# A fitted model's guesses for possibly hypothetical materials

According to ML-r2SCAN, Ca2Cr2AsAu3 in #162 has a resistivity at 300 K of 53 μΩ cm.
According to ML-r2SCAN, Au2Ag3La in #191 has a resistivity at 300 K of 21.7 μΩ cm.